Neural-network predictions for known or invented materials:

SrBiO3 (space group C2/m, monoclinic)
functional: ML-r2SCAN meta-GGA
electron effective mass: 0.37 m_e

AsErP2O6 (space group P2_1, monoclinic)
functional: ML-r2SCAN+rVV10
electron effective mass: 2.38 m_e

Ca9H6Cd2Cl3N7 (space group P2_1, monoclinic)
functional: ML-r2SCAN+rVV10
electron effective mass: 0.70 m_e

Ba2SiO4 (dibarium silicate) (space group Pnma, orthorhombic)
functional: ML-HSE06 with spin-orbit coupling where it matters, over all directions
electron effective mass: 0.69 m_e

PdGeOS2 (space group C2/m, monoclinic)
functional: ML-r2SCAN+rVV10
electron effective mass: 0.60 m_e

ScPaTe4 (space group P-6m2)
functional: ML-r2SCAN+rVV10
electron effective mass: 4.7 m_e

InF2 (space group C2/m, monoclinic)
functional: ML-r2SCAN meta-GGA
electron effective mass: 0.58 m_e

Cs2BeBr4 (space group Cmmm, orthorhombic)
functional: ML-r2SCAN meta-GGA
electron effective mass: 0.38 m_e

Ba2CoNpO6 (space group P2_1/c, monoclinic)
functional: ML-r2SCAN+U
electron effective mass: 15.4 m_e

Li7TaO6 (space group P-1)
functional: ML-r2SCAN+rVV10
electron effective mass: 2.26 m_e

Hf2CoIrP2 (space group Pm, monoclinic)
functional: ML-r2SCAN meta-GGA
electron effective mass: 1.10 m_e

Cs2H2 (space group P-62m, hexagonal)
functional: ML-r2SCAN meta-GGA
electron effective mass: 0.53 m_e

Sr4Ca2Ce3Th2ZrP12 (space group P-1, triclinic)
functional: ML-r2SCAN+rVV10
electron effective mass: 14.6 m_e

SrFeCr2O8 (space group I-4, tetragonal)
functional: ML-r2SCAN+U
electron effective mass: 3.2 m_e

Sr2LaCo2GaO7 (space group Ima2, orthorhombic)
functional: ML-r2SCAN+U
electron effective mass: 0.67 m_e

RbCsTe (space group P4/nmm, tetragonal)
functional: ML-r2SCAN+rVV10
electron effective mass: 0.30 m_e

MgCoGaO4 (space group Imma, orthorhombic)
functional: ML-r2SCAN+U
electron effective mass: 0.86 m_e

ordered PbI1.5Br0.5 (space group C2, monoclinic)
functional: ML-r2SCAN+rVV10
electron effective mass: 0.52 m_e

Si15H24I2FeN24O8 (space group R3)
functional: ML-r2SCAN+rVV10
electron effective mass: 10.1 m_e

YAuO2 (space group Pnma)
functional: ML-r2SCAN meta-GGA
electron effective mass: 0.74 m_e

LiCaZnBi2AsO8 (space group C2/m, monoclinic)
functional: ML-r2SCAN meta-GGA
electron effective mass: 0.54 m_e

Ba7CaIr2O12 (space group R32)
functional: ML-r2SCAN meta-GGA
electron effective mass: 6.1 m_e

FrCaH3 (space group Pm-3m)
functional: ML-r2SCAN meta-GGA
electron effective mass: 0.46 m_e

C2SO4F4 (space group P2_1/c, monoclinic)
functional: ML-r2SCAN+rVV10
electron effective mass: 4.8 m_e